Calculated results with some random noise added

compound; symmetry; case; theory; remark; (4-/3-) defect level above the top of the valence band [eV]
o-hafnium dioxide; Pca2_1; tantalum-on-hafnium substitution (Ta_Hf); approximate HSE06 hybrid DFT; "some electrons of Ta_Hf(-3) may be the host's own; some electrons of Ta_Hf(-4) may be the host's own"; 5.61